Estimated by a model fitted to DFT

3C-silicon carbide [No. 216], ($\mathrm{S_{C}}$ + $\mathrm{Ti_{Si}}$) complex
functional: estimated HSE06
pair binding energy for ($\mathrm{S_{C}}$-$\mathrm{Ti_{Si}}$)$^{2+}$ formed from $\mathrm{S_{C}}^{2+}$ + $\mathrm{Ti_{Si}}^{0}$ (positive = bound): 0.58 eV

monoclinic hafnia [No. 14], ($\mathrm{Fe_{Hf}}$ + $\mathrm{Si_{Hf}}$) complex
functional: surrogate HSE06
pair binding energy for ($\mathrm{Fe_{Hf}}$-$\mathrm{Si_{Hf}}$)$^{2-}$ formed from $\mathrm{Fe_{Hf}}^{2-}$ + $\mathrm{Si_{Hf}}^{0}$ (positive = bound): 0.47 eV

2H-MoS2 [P63/mmc], La on Mo's site next to interstitial S
functional: ML-estimated HSE06
pair binding energy for ($\mathrm{La_{Mo}}$-$\mathrm{S_{i}}$)$^{+}$ formed from $\mathrm{La_{Mo}}^{-}$ + $\mathrm{S_{i}}^{2+}$ (positive = bound): 1.48 eV

IGZO [No. 10], ($\mathrm{Be_{In}}$ + $\mathrm{Co_{i}}$) complex, an ordered alloy
functional: ML-HSE06
pair binding energy for ($\mathrm{Be_{In}}$-$\mathrm{Co_{i}}$)$^{+}$ formed from $\mathrm{Be_{In}}^{-}$ + $\mathrm{Co_{i}}^{2+}$ (positive = bound): 1.82 eV